At the ML-HSE06 level, tetragonal Mg$_{4}$CdO$_{5}$ [No. 87] shows a predicted bandgap energy of 4.06 eV.
According to ML-HSE06, C8H14I2N2 [Cmce] has a predicted bandgap energy of 3.37 eV.
According to ML-HSE06, La4YMnAg2Se10 [P1] has a predicted bandgap energy of 0.08 eV.
At the ML-HSE06 level, C10H18ZrN2O8 [P21/c] shows a predicted bandgap energy of 5.32 eV.
At the ML-HSE06 level, Sr5(TaO4)3I [P63/m] shows a predicted bandgap energy of 5.33 eV.
According to ML-HSE06, triclinic HfIr$_{7}$S$_{8}$O$_{32}$ [No. 1] has a predicted bandgap energy of 0.41 eV.
At the ML-HSE06 level, Ni2FeGaO5 [Cmc21] shows a predicted bandgap energy of 3.09 eV.
According to ML-GW (G₀W₀@r2SCAN), orthorhombic LiB$_{6}$Si [No. 38] has a predicted bandgap energy of 2.53 eV.
According to ML-DD-RSH-CAM with spin-orbit coupling, rhombohedral Rb$_{2}$Pt(IO$_{3}$)$_{6}$ [No. 148] has a predicted bandgap energy of 5.16 eV.
At the ML-HSE06 level, CaMg4H6Os [P42cm] shows a predicted bandgap energy of 2.31 eV.
At the ML-HSE06 level, trigonal In$_{5}$Al$_{3}$Ti$_{3}$O$_{18}$ [No. 143] shows a predicted bandgap energy of 4.52 eV.
At the ML-HSE06 level, tetragonal LiGa$_{3}$As$_{2}$Se$_{2}$ [No. 115] shows a predicted bandgap energy of 1.70 eV.